Surrogate-model predictions

Ti (10$\bar{1}$1) grown on KMnF$_3$ (111)
functional: surrogate r2SCAN+rVV10
remark: this method failed a lab check: work of separation
work of separation: 2.8 J/m²

TiAl$_3$ (001) grown on XeF$_4$ (10$\bar{2}$)
functional: surrogate r2SCAN+rVV10
remark: this method failed a lab check: work of separation
work of separation: 6.4 J/m²

P4/mmm CoPt(100) on Pa-3 RuSe2(100)
functional: surrogate r2SCAN+rVV10
remark: this method failed a lab check: work of separation
work of separation: 2.2 J/m²

Cs$_2$TeCl$_6$ (110) grown on BiSe$_2$ (100)
functional: surrogate r2SCAN+rVV10
work of separation: 0.3 J/m²

Nb$_3$Sn (100) grown on Cu$_3$VS$_4$ (110)
functional: surrogate r2SCAN+rVV10
remark: this method failed a lab check: work of separation
work of separation: 2.2 J/m²

LiPd (10$\bar{1}$0) grown on Y$_5$Si$_3$ (10$\bar{1}$0)
functional: surrogate r2SCAN+rVV10
work of separation: 3 J/m²

P63/mmc Zr(10-11) on P3121 Te(10-10)
functional: surrogate r2SCAN+rVV10
remark: this method failed a lab check: work of separation
work of separation: 3 J/m²

MgB$_2$ (10$\bar{1}$1) grown on ScTaO$_4$ (110)
functional: surrogate r2SCAN+rVV10
remark: this method failed a lab check: work of separation
work of separation: 1.2 J/m²